Machine-learning estimates, not calculations

[ML-estimated r²SCAN] 3C-SiC, interstitial Sc (Sc_i) diffusion, charge state +3: migration barrier = 2.54 eV
[estimated HSE] anatase TiO2, interstitial vanadium diffusion, charge state +3: migration barrier = 1.27 eV